crystal & space group & theory & R_min at the reflectivity dip [%] \\
\hline
TiCa3Bi6 & No. 12 & ML-DFT (r2SCAN) & 48.9 \\
Ca3Zn4In2 & No. 12 & ML-DFT (r2SCAN) & 44.1 \\